Estimated by a model fitted to DFT

Calculations on the (Si_Ga–Nᵢ) defect complex in β-gallium oxide (space group C2/m) with ML-estimated HSE06 yield a pair binding energy (isolated defects minus complex) for (Si_Ga–Nᵢ) (q = 0) from Si_Ga (q = +1) + Nᵢ (q = -1) of 0.71 eV.
Calculations on the (Pd_Si–Se_Si) defect complex in Si (silicon) with ML-HSE06 yield a pair binding energy (isolated defects minus complex) for (Pd_Si–Se_Si) (q = +2) from Pd_Si (q = 0) + Se_Si (q = +2) of 1.06 eV.
With ML-HSE06, we obtain for Cl on Si's site next to a vacancy of C in 4H-SiC (space group P63mc) a pair binding energy (isolated defects minus complex) for Fermi energy at mid-gap of 3.34 eV.
Calculations on the (V_Al–Liᵢ) defect complex in theta-alumina with surrogate HSE06 yield a pair binding energy (isolated defects minus complex) for neutral pair from neutral constituents of 7.24 eV.
Calculations on the (Na_Si–V_Si) defect complex in beta-silicon nitride with estimated HSE06 yield a pair binding energy (isolated defects minus complex) for (Na_Si–V_Si) (q = -5) from Na_Si (q = -3) + V_Si (q = -2) of -1.09 eV.
Calculations on the (Sc_Hf–Crᵢ) defect complex in monoclinic hafnium oxide with ML-estimated HSE06 yield a pair binding energy (isolated defects minus complex) for (Sc_Hf–Crᵢ) (q = -3) from Sc_Hf (q = -1) + Crᵢ (q = -2) of -0.2 eV.
Calculations on the (Fe_Al–Mn_Al) defect complex in AlN (aluminum nitride) with ML-HSE06 yield a pair binding energy (isolated defects minus complex) for (Fe_Al–Mn_Al) (q = -2) from Fe_Al (q = -1) + Mn_Al (q = -1) of -0.37 eV.
With surrogate HSE06, we obtain for the (Mn_Ga–W_Ga) defect complex in GaN (gallium nitride) a pair binding energy (isolated defects minus complex) for (Mn_Ga–W_Ga) (q = -1) from Mn_Ga (q = -1) + W_Ga (q = 0) of 0.48 eV.
With ML-predicted HSE06, we obtain for interstitial F next to interstitial Fe in C (space group Fd-3m) a pair binding energy (isolated defects minus complex) for (Fᵢ–Feᵢ) (q = -1) from Fᵢ (q = -1) + Feᵢ (q = 0) of 0.76 eV.
With ML-HSE06, we obtain for Na on B's site next to O on N's site in h-BN (space group P63/mmc) a pair binding energy (isolated defects minus complex) for Fermi energy at the valence band edge of 2.57 eV.
With surrogate HSE06, we obtain for the (C_O–Oᵢ) defect complex in alpha-quartz silica a pair binding energy (isolated defects minus complex) for (C_O–Oᵢ) (q = -2) from C_O (q = 0) + Oᵢ (q = -2) of 1.39 eV.
With surrogate HSE06, we obtain for the (Se_O–Ti_Mg) defect complex in MgO (magnesium oxide) a pair binding energy (isolated defects minus complex) for (Se_O–Ti_Mg) (q = +4) from Se_O (q = +2) + Ti_Mg (q = +2) of -1.23 eV.
With surrogate HSE06, we obtain for the (V_Al–V_La) defect complex in rhombohedral lanthanum aluminate (space group R-3c) a pair binding energy (isolated defects minus complex) for (V_Al–V_La) (q = -1) from V_Al (q = +1) + V_La (q = -2) of 1.29 eV.
With ML-predicted HSE06, we obtain for the (Al_Ti–Cl_O) defect complex in rutile (titanium dioxide) a pair binding energy (isolated defects minus complex) for Fermi level at the host's own trapped hole's level of 0.54 eV.
Calculations on the (Hf_Mo–V_S) defect complex in 2H-molybdenum disulfide with estimated HSE06 yield a pair binding energy (isolated defects minus complex) for Fermi energy at mid-gap of 0.32 eV.
With ML-predicted HSE06, we obtain for the (Al_Hf–Si_Zr) defect complex in HfZrO₄ (HZO) (space group Pc) (ordered alloy) a pair binding energy (isolated defects minus complex) for Fermi level at the host's own trapped hole's level of 0.72 eV.